Pnma CoB(001) on a Fm-3m NaF(100) substrate was studied in ML-r2SCAN+rVV10 with HSE06 band edges (remark: this method failed a lab check), where its electron barrier equals 3.42 eV.
Within ML-r2SCAN, a HfSi2/H-terminated diamond(111) Schottky contact is found to have an interface energy of 0.54 J/m².
Within ML-r2SCAN, YNiAgGe2 (space group No. 75) is found to have a predicted band gap of 0.00 eV.
Within ML-r2SCAN+rVV10, NaKSn2Br6 (space group No. 146) is found to have a mean electron effective mass of 0.88 m_e.
Within ML-r2SCAN, CrNbC (100) (space group No. 216) is found to have a surface energy of 2.37 J/m2.
a film of Fd-3m TiW(100) [bcc (100)] on Pm-3m TmTl(111) was studied in ML-r2SCAN+rVV10 (remark: this method failed a lab check), where its work of separation equals 2.81 J/m².
ZrTe (110) (space group No. 225) was studied in an ML model of the study of adsorption in HSE06 (starting from r2SCAN's structures), where its adsorption energy of OH by HSE06 equals -1.47 eV.
Within ML-r2SCAN, non-crystalline SiSrScOx (Si:Sr:Sc = 58:30:12) (remark: a learned potential made the glass) is found to have a formation energy of -3.16 eV/atom.
Ba3Mg3Nb3Al3Ge (space group No. 1) was studied in ML-r2SCAN+rVV10, where its shear modulus equals 22.6 GPa.
ScZnSi (space group No. 194) was studied in ML-r2SCAN (remark: without LO-TO splitting), where its highest zone-center phonon frequency equals 356 cm-1.
Within ML-r2SCAN with HSE06 band edges, a CoZn13/GaN(10-10) Schottky contact (remark: this method failed a lab check) is found to have an electron barrier of 1.26 eV.
monolayer GeSe on In(101) was studied in ML-r2SCAN+rVV10, where its unrelaxed work of separation equals 0.54 J/m².
Within ML-r2SCAN, a Re3Pd/HfO2 gate stack, interfacial oxygen 4.5 nm⁻² (remark: a learned potential made the glass) is found to have a unrelaxed work of separation of 2.53 J/m².
BaTi3Nb4O17 (space group No. 63) was studied in ML-HSE06, where its electronic permittivity equals 4.70.
Within ML-r2SCAN+rVV10, SrTaN2 (space group No. 11) is found to have a bulk modulus of 146 GPa.
NaBi3 (111) (space group No. 47) was studied in ML-r2SCAN+rVV10, where its surface energy equals 0.41 J/m2.